Machine-learning estimates, not calculations

monoclinic HfO2, K at an interstitial site immediately neighbouring La occupying one Hf site
functional: ML-estimated HSE06
energy released by the reaction La_Hf(0) + K_i(+1) → La_Hf–K_i(+1): 0.24 eV